Machine-learning estimates, not calculations

compound  theory  remark  W_sep [J m⁻²]
BaMg2As2(0001) on a RbDyS2(10-11) substrate  estimated r2SCAN+rVV10  -  0.54
BaZnO2(01-12) on a ZnGa2O4(100) substrate  estimated r2SCAN+rVV10  -  2.16
Ir2P(110) on a Mo3Si(110) substrate  estimated r2SCAN+rVV10  -  5.09
CuS(0001) on a Bi2O2Se(112) substrate  estimated r2SCAN+rVV10  this method failed a lab check: work of separation  0.81